Calculated results with some random noise added

1. alpha-Al2O3 (R-3c), Mg on Al's site next to a vacancy of O: approximate DFT-HSE06 association energy (Mg_{Al}′ + V_{O}× -> (Mg_{Al}–V_{O})′, positive means attraction) 0.26 eV
2. monoclinic HfO2 (P21/c), F on O's site next to a vacancy of Hf: approximate DFT-HSE06 (remark: the host may rearrange around F_O–v_Hf(+2); a lower state of F_O–v_Hf(+2) may be missing; v_Hf(+1) can rearrange into a lower defect; the host may rearrange around v_Hf(+1); a lower state of v_Hf(+1) may be missing) association energy (F_{O}• + V_{Hf}• -> (F_{O}–V_{Hf})••, positive means attraction) 0.47 eV